Surrogate-model predictions

P4/nmm LaCuOSe(100) on R3m BaTiO3(11-20); estimated r2SCAN+rVV10; work of separation 1.07 J/m²